Estimates, from a fitted model

The ML-estimated lattice thermal conductivity κ_L of Ca0.94Fe4Sn0.15Sb11.92 is 1.44 W/m·K (room temperature). The ML-estimated lattice thermal conductivity κ_L of Cu0.003Rb0.007Bi2Te3 is 1.18 W/m·K (room temperature). The ML-estimated lattice thermal conductivity κ_L of ZrPtSb is 1.39 W/m·K (room temperature).